Estimated by a model fitted to DFT

ML-hybrid DFT (HSE06) predicts that a complex of a niobium substitutional on gallium and antisite arsenic on the gallium sublattice (Nb_Ga–As_Ga) in GaAs has an association energy for neutral defects (positive = bound) of 0.33 eV.
ML-predicted hybrid DFT (HSE06) gives a complex of an interstitial chromium atom and a magnesium substitutional on hafnium (Crᵢ–Mg_Hf) in monoclinic HfO₂ (remark: shallow levels aren't counted) a (0/+1) CTL below the CBM of 2.9 eV.